Surrogate-model predictions

crystal  method  work of interfacial separation [J/m²]
Fm-3m ThN(100) on a Fm-3m Rh2P(110) substrate  ML-r²SCAN+rVV10  2.81
I4/mcm W2B(101) on P4/mmm CoPt(001)  ML-r²SCAN+rVV10  5.43